Surrogate-model predictions

formula	space group	case	theory	remark	result
polar orthorhombic HfO2	Pca21	defect pair of Cu at the Hf position and N at the O position	estimated DFT-HSE06	-	binding energy (positive if they attract) (between neutral defects) 3.37 eV
diamond cubic Si	Fd-3m	defect pair of Ag at a substitutional site and Au at a substitutional site	surrogate DFT-HSE06	-	binding energy (positive if they attract) (Ag_Si(-1) + Au_Si(-1) → Ag_Si–Au_Si(-2)) 1.45 eV
HfZrO4	Pc	defect pair of Ag at the Hf position and Mg at the Hf position, an ordered alloy	surrogate DFT-HSE06	-	binding energy (positive if they attract) (Ag_Hf(-1) + Mg_Hf(-2) → Ag_Hf–Mg_Hf(-3)) 0.43 eV
bixbyite In2O3	Ia-3	defect pair of Cr at an interstitial site and Li at an interstitial site	estimated DFT-HSE06	-	binding energy (positive if they attract) (between neutral defects) 0.28 eV
monoclinic ZrO2	P21/c	Ga on Zr's site next to a vacancy of Zr	surrogate DFT-HSE06	-	binding energy (positive if they attract) (between neutral defects) 1.01 eV
InP	F-43m	Hf migration by the interstitial mechanism, zinc-blende, charge +1	ML-DFT-r2SCAN	-	migration barrier 1.68 eV
4H-SiC	-	vacancy-assisted diffusion of substitutional Au on Si sites, q = +1	ML-predicted DFT-r2SCAN	-	migration barrier 4.22 eV
α-quartz SiO2	-	Se_i diffusion, q = +2	ML-predicted DFT-HSE06	-	migration barrier 0.59 eV
wurtzite GaN	P63mc	defect pair of Hf at the Ga position and P at the Ga position	ML-DFT-HSE06	shallow levels aren't counted	transition level above valence band (+3/+1) 2.33 eV
wurtzite AlN	P63mc	Li on Al's site next to interstitial Cl	ML-DFT-HSE06	shallow levels aren't counted	transition level below conduction band (-1/-2) 1.04 eV
beta-Si3N4	-	defect pair of P at the Si position and Sr at the Si position	surrogate DFT-HSE06	-	binding energy (positive if they attract) (P_Si(+1) + Sr_Si(-1) → P_Si–Sr_Si(0)) 1.34 eV
cubic GaAs	-	defect pair of a Ga-site vacancy and F at an interstitial site	ML-DFT-HSE06	shallow levels aren't counted	transition level above valence band (-2/-3) 1.17 eV
WSe2	P63/mmc	Hf migration by the interstitial mechanism, bulk 2H, charge +2	surrogate DFT-r2SCAN	-	migration barrier 1.74 eV
zinc-blende AlAs	F-43m	Na on Al's site next to Te on As's site	estimated DFT-HSE06	-	binding energy (positive if they attract) (between neutral defects) 2.39 eV
theta-Al2O3	-	defect pair of Ca at the Al position and N at the O position	estimated DFT-HSE06	shallow levels aren't counted	transition level above valence band (0/-1) 2.31 eV
BN	F-43m	defect pair of Se at the N position and Y at the B position	ML-estimated DFT-HSE06	-	binding energy (positive if they attract) (between neutral defects) 0.3 eV